Neural-network predictions for materials that may not exist (not first-principles results)

[ML-DFT-r2SCAN] PdMo4 (I4/m, no. 87), (132) facet: work function = 4.31 eV
[ML-DFT (LDA)] La2Ga3Ru3C2 (Pmc21), (102) surface: work function = 3.73 eV
[ML-r2SCAN+rVV10] MoRu2Si2 (Fddd, no. 70), (110) facet: work function = 4.93 eV
[ML-r2SCAN+rVV10] ZnAg2Au15 (Cmce, no. 64), (010) facet: work function = 5.08 eV